Estimates, from a fitted model

For each compound: ML-estimated heat conductivity [W m⁻¹ K⁻¹]; ML-estimated enthalpy of formation [eV/atom]; ML-estimated nanoindentation hardness [GPa]
RbEuTe2: 1.29 -1.53 0.9
KNdMo2O8: 2.65 -2.55 3.6
SrFPbBiSe3: 0.67 -1.38 1.0
Nb3Sb4Ni3: 5.0 -0.38 6.3
Cu3Bi6FSe10: 0.56 -0.43 1.1
Fe2Mg3Ge3Se12: 1.41 -0.70 2.7
PrH3Si3O6: 2.15 -2.37 4.8
InGeSe3: 1.47 -0.50 1.7